Task: estimate the ML-r2SCAN result for MgScAlO4 [R3m].
Answer: predicted band gap Eg 4.8 eV

Q: What does ML-r2SCAN give for Zr3YRbCs8Sb4As4 [C2]?
A: The predicted band gap Eg is 0.9 eV.